amorphous Se-S (48 at.% S, balance Se) by an ML model of a learned potential -> mass density (ρ) 3.13 g/cm³
amorphous Se-S-As-Hg (18 at.% S, 12 at.% As and 5 at.% Hg, balance Se) by an ML model of a learned potential -> mass density (ρ) 3.94 g/cm³
amorphous Al-La-O (cation ratio Al:La = 73:27) by an ML model of a learned potential -> mass density (ρ) 4.06 g/cm³
amorphous S-Te-Si (11 at.% Te and 6 at.% Si, balance S) by an ML model of a learned potential -> mass density (ρ) 2.45 g/cm³
amorphous Te-Se-As-Ge (27 at.% Se, 12 at.% As and 7 at.% Ge, balance Te) by an ML model of a learned potential -> mass density (ρ) 5.09 g/cm³
amorphous Se-As-Ge (34 at.% As and 12 at.% Ge, balance Se) by an ML model of a learned potential -> mass density (ρ) 4.17 g/cm³
amorphous As-O-S (36 at.% O and 26 at.% S, balance As) by an ML model of a learned potential -> mass density (ρ) 3.28 g/cm³
amorphous AlSiON (23.4 at.% Al, 15.6 at.% Si, 50 at.% O and 11 at.% N) by an ML model of a learned potential -> mass density (ρ) 2.75 g/cm³
amorphous silicon magnesium oxide (Si₀.₇₆Mg₀.₂₄O₁.₇₆) by an ML model of a learned potential -> mass density (ρ) 2.33 g/cm³
amorphous Se-Sb-Te-Ge (20 at.% Sb, 19 at.% Te and 18 at.% Ge, balance Se) by an ML model of a learned potential -> mass density (ρ) 4.92 g/cm³
amorphous Te-S (27 at.% S, balance Te) by an ML model of a learned potential -> mass density (ρ) 5.17 g/cm³
amorphous Se-Ge-Ga (38 at.% Ge and 8 at.% Ga, balance Se) by an ML model of a learned potential -> mass density (ρ) 4.66 g/cm³
amorphous silicon aluminum yttrium oxide (Si₀.₄₇Al₀.₃₆Y₀.₁₇O₁.₇₃₅) by an ML model of a learned potential -> mass density (ρ) 2.95 g/cm³
amorphous S-Sb-Si (15 at.% Sb and 11 at.% Si, balance S) by an ML model of a learned potential -> mass density (ρ) 2.65 g/cm³
amorphous Se-Sb-Te (31 at.% Sb and 10 at.% Te, balance Se) by an ML model of a learned potential -> mass density (ρ) 5.26 g/cm³
amorphous titanium silicon scandium oxide (Ti₀.₇₆Si₀.₁₃Sc₀.₁₁O₁.₉₄₅) by an ML model of a learned potential -> mass density (ρ) 3.99 g/cm³
amorphous Se-Te-Sb-As (34 at.% Te, 17 at.% Sb and 7 at.% As, balance Se) by an ML model of a learned potential -> mass density (ρ) 5.26 g/cm³
amorphous silicon yttrium oxide (Si₀.₆₇Y₀.₃₃O₁.₈₃₅) by an ML model of a learned potential -> mass density (ρ) 3.21 g/cm³
amorphous TeScON (22.1 at.% Te, 18.1 at.% Sc, 36.5 at.% O and 23.3 at.% N) by an ML model of a learned potential -> mass density (ρ) 4.53 g/cm³
amorphous Ge-Te-Si-Sb (26 at.% Te, 24 at.% Si and 16 at.% Sb, balance Ge) by an ML model of a learned potential -> mass density (ρ) 4.90 g/cm³
amorphous LaSiScON (18 at.% La, 17.3 at.% Si, 3.1 at.% Sc, 52.4 at.% O and 9.2 at.% N) by an ML model of a learned potential -> mass density (ρ) 4.72 g/cm³
amorphous aluminum silicon tantalum oxide (Al₀.₅₁Si₀.₄Ta₀.₀₉O₁.₇₉) by an ML model of a learned potential -> mass density (ρ) 3.04 g/cm³
amorphous aluminum scandium silicon oxide (Al₀.₇Sc₀.₂₆Si₀.₀₄O₁.₅₂) by an ML model of a learned potential -> mass density (ρ) 3.16 g/cm³
amorphous Si57Y39Ta4 oxide by an ML model of a learned potential -> mass density (ρ) 3.69 g/cm³